Surrogate-model predictions

AuSn4(001) (Ccce) on top of GaSe(0001) (P63/mmc) was studied in estimated r2SCAN+rVV10 (remark: this method failed a lab check: work of separation), where its W_sep equals 0.3 J/m^2.
Ta2N(0001) (P-31m) on top of MgCl2(0001) (P-3m1) was studied in estimated r2SCAN+rVV10 (remark: this method failed a lab check: work of separation), where its W_sep equals 0.2 J/m^2.
Within estimated r2SCAN+rVV10, IrSi(011) (Pnma) on top of TiO2(101) (P42/mnm) (remark: this method failed a lab check: work of separation) is found to have a W_sep of 1.4 J/m^2.
Ti5Si4(100) (P41212) on top of Dy(10-11) (P63/mmc) was studied in estimated r2SCAN+rVV10, where its W_sep equals 2.9 J/m^2.
Within estimated r2SCAN+rVV10, Cu(001) on LiGaO2(100) (β-NaFeO2 structure) (remark: this method failed a lab check: a work of adhesion's change between two substrates) is found to have a W_sep of 1.8 J/m^2.
MoO2(100) (P42/mnm) on top of NiF2(110) (P42/mnm) was studied in estimated r2SCAN+rVV10 (remark: this method failed a lab check: work of separation), where its W_sep equals 1.2 J/m^2.
Within estimated r2SCAN+rVV10, a Sr(111)/CaF2(111) stack (remark: this method failed a lab check: a work of adhesion's change between two substrates) is found to have a W_sep of 0.3 J/m^2.
NbB2(0001) (P6/mmm) on top of Zr(0001) (P63/mmc) was studied in estimated r2SCAN+rVV10, where its W_sep equals 7.5 J/m^2.
Within estimated r2SCAN+rVV10, Pt(100) (Fm-3m) on top of CuRhO2(01-12) (R-3m) (remark: this method failed a lab check: work of separation) is found to have a W_sep of 2.5 J/m^2.
Within estimated r2SCAN+rVV10, YAg(111) (Pm-3m) on top of WB2(0001) (P63/mmc) is found to have a W_sep of 3.2 J/m^2.
Within estimated r2SCAN+rVV10, Sb2Se3(100) (Pnma) on top of CuCrO2(1-102) (R-3m) is found to have a W_sep of 0.5 J/m^2.
Within estimated r2SCAN+rVV10, WSe2(0001) (P63/mmc) on top of BaSnF6(11-20) (R-3) is found to have a W_sep of 0.3 J/m^2.
Within estimated r2SCAN+rVV10, NiGe(101) (Pnma) on top of PtTe(0001) (R-3m) is found to have a W_sep of 1.4 J/m^2.
Within estimated r2SCAN+rVV10, BaTe3(100) (P-421m) on top of InP(110) (F-43m) is found to have a W_sep of 0.4 J/m^2.
In(001) (I4/mmm) on top of NbN(10-12) (P-6m2) was studied in estimated r2SCAN+rVV10, where its W_sep equals 2.6 J/m^2.
Within estimated r2SCAN+rVV10, PtCoO2(01-12) (R-3m) on top of InN(11-20) (P63mc) (remark: this method failed a lab check: work of separation) is found to have a W_sep of 1.9 J/m^2.